Output of a DFT surrogate for known or invented materials:

triclinic ZnInGaTeS3 (P1, no. 1) by ML-r²SCAN and r²SCAN+rVV10 -> birefringence Δn 0.073
monoclinic K3Fe4Si3O13 (P21, no. 4) by ML-r²SCAN and HSE06 -> birefringence Δn 0.044
ScAsSi2O8 (I-4m2) by ML-HSE06 hybrid DFT -> birefringence Δn 0.070
tetragonal CaZn(CN2)2 (I4/mcm, no. 140) by ML-r²SCANh, of the electrons alone, at long wavelengths -> birefringence Δn 0.498
orthorhombic Ca6Mg7F26 (Immm, no. 71) by ML-HSE06 hybrid DFT -> birefringence Δn 0.006
monoclinic Ca3CrV2O9 (C2/m, no. 12) by ML-HSE06 hybrid DFT -> birefringence Δn 0.142
Dy2Ge2O7 (Fd-3m) by ML-PBE0, of the electrons alone, at long wavelengths -> birefringence Δn 0.000
triclinic Sr3Ge2B6O16 (P-1, no. 2) by ML-HSE06 hybrid DFT -> birefringence Δn 0.046
CsPF6 (R-3) by ML-r2SCAN meta-GGA -> birefringence Δn 0.007
tetragonal SrMgZnN2 (I4mm, no. 107) by ML-r2SCAN meta-GGA -> birefringence Δn 0.350
monoclinic PdCuMnF6 (C2/c, no. 15) by ML-r²SCAN and HSE06 -> birefringence Δn 0.084
orthorhombic Cu2GeO4 (Pnma, no. 62) by ML-r2SCAN meta-GGA -> birefringence Δn 0.240
triclinic AuPSe4 (P-1, no. 2) by ML-HSE06 hybrid DFT -> birefringence Δn 0.855
trigonal InGeBrO6 (P312, no. 149) by ML-HSE06 hybrid DFT -> birefringence Δn 0.090
tetragonal Ba2PbIn2O6 (I4/mmm, no. 139) by ML-HSE06 hybrid DFT -> birefringence Δn 0.041
TlPbPS4 (Pnma) by ML-HSE06 hybrid DFT -> birefringence Δn 0.100